At the ML-r²SCAN+rVV10 level, amorphous Al39Ba28Hf22La11 oxynitride with 34% N (remark: a learned potential made the glass) shows a Young's modulus of 85 GPa. According to ML-r²SCAN, amorphous Ta56Zr44 (remark: a learned potential made the glass; the modulus is about 15% above a fully relaxed glass's) has a Young's modulus of 90 GPa. At the ML-r²SCAN+rVV10 level, amorphous Y–Si–Al–O–N (23.5 at.% Y, 15.5 at.% Si, 2.9 at.% Al, 32.5 at.% O and 25.5 at.% N) (remark: a learned potential made the glass) shows a Young's modulus of 124 GPa. According to ML-r²SCAN+rVV10, amorphous Sn72Ga12Zn9La7 oxide (remark: a learned potential made the glass) has a Young's modulus of 122 GPa. According to ML-r²SCAN+rVV10, amorphous Si68Nb32 oxide (remark: a learned potential made the glass) has a Young's modulus of 59 GPa. According to ML-r²SCAN, amorphous WSrFe (atomic ratio W:Sr:Fe = 42:41:17) (remark: a learned potential made the glass; the modulus is about 15% above a fully relaxed glass's) has a Young's modulus of 34.9 GPa. At the ML-r²SCAN+rVV10 level, amorphous Ta60Zr25B15 oxide (remark: a learned potential made the glass) shows a Young's modulus of 93 GPa. According to ML-r²SCAN+rVV10, amorphous Hf60Ta23Y17 oxide (remark: a learned potential made the glass) has a Young's modulus of 132 GPa. At the ML-r²SCAN+rVV10 level, amorphous Hf–Si–Al–O (23.5 at.% Hf, 8.4 at.% Si, 1.7 at.% Al and 66.4 at.% O) (remark: a learned potential made the glass) shows a Young's modulus of 123 GPa. At the ML-r²SCAN+rVV10 level, amorphous GeSiTe (atomic ratio Ge:Si:Te = 19:13:68) (remark: a learned potential made the glass) shows a Young's modulus of 19.5 GPa. At the ML-r²SCAN+rVV10 level, amorphous Al–B–O–N (26.9 at.% Al, 15.8 at.% B, 43.5 at.% O and 13.7 at.% N) (remark: a learned potential made the glass) shows a Young's modulus of 139 GPa. At the ML-r²SCAN+rVV10 level, amorphous AgAlSe (atomic ratio Ag:Al:Se = 19:19:62) (remark: a learned potential made the glass) shows a Young's modulus of 32.5 GPa.